# Estimates from a network trained on simulations for possibly hypothetical materials (not simulated directly)

crystal; method; remark; separation work [J/m^2]
rutile-structured GeO2(100) covered by Pt3Sn(111); ML-r2SCAN+rVV10; this method failed a lab check; 0.48